Machine-learning estimates, not calculations

Compound  Space group  System  Functional  Remark  Result
monoclinic zirconium oxide  -  substitutional Be on the Zr site neighboring substitutional Ta on the Zr site  estimated DFT-HSE06  -  binding energy (energy cost of separating the pair) for (Be_Zr–Ta_Zr)⁻¹ from Be_Zr⁻² + Ta_Zr⁺¹ 0.6 eV
rhombohedral lanthanum aluminum oxide  -  interstitial N (N_i) diffusion, q = +1  surrogate DFT-r2SCAN  -  migration barrier 1.79 eV
theta-aluminium oxide  -  substitutional Y on the Al site neighboring the Co interstitial  ML-predicted DFT-HSE06  -  binding energy (energy cost of separating the pair) for Fermi level at the conduction band minimum 0.66 eV
wurtzite AlN  P63mc  Mn on Al's site next to interstitial Li  surrogate DFT-HSE06  -  binding energy (energy cost of separating the pair) for (Mn_Al–Li_i)⁺³ from Mn_Al⁺² + Li_i⁺¹ -1.07 eV
La2O3  P-3m1  Bi migration by the interstitial mechanism, hexagonal, charge +1  surrogate DFT-r2SCAN  -  migration barrier 0.8 eV
HfSiO4  I41/amd  In on Si's site next to Zr on Hf's site  surrogate DFT-HSE06  shallow levels aren't counted  (0/+1) defect level above the top of the valence band 0.33 eV
α-quartz silicon dioxide  P3221, No. 154  substitutional Al on the Si site neighboring substitutional Ca on the Si site  ML-DFT-HSE06  -  binding energy (energy cost of separating the pair) for neutral defects 1.92 eV
rock-salt titanium monocarbide  -  diffusion of the Ni_C-V_C complex  surrogate DFT-r2SCAN  -  migration barrier 4.15 eV
α-quartz germanium oxide  P3121, No. 152  substitutional Ga on the Ge site neighboring substitutional S on the O site  ML-DFT-HSE06  -  binding energy (energy cost of separating the pair) for (Ga_Ge–S_O)⁺³ from Ga_Ge⁺¹ + S_O⁺² 3.35 eV
polar orthorhombic hafnium dioxide  -  interstitial I (I_i) diffusion, q = -1  ML-predicted DFT-r2SCAN  -  migration barrier 1.15 eV
zinc-blende gallium antimonide  -  Sb vacancy neighboring the Co interstitial  ML-estimated DFT-HSE06  -  binding energy (energy cost of separating the pair) for (V_Sb–Co_i)⁰ from V_Sb⁻¹ + Co_i⁺¹ 1.12 eV
bixbyite indium sesquioxide  Ia-3, No. 206  substitutional P on the In site neighboring a native O interstitial  estimated DFT-HSE06  -  binding energy (energy cost of separating the pair) for (P_In–O_i)⁰ from P_In⁺² + O_i⁻² 2.45 eV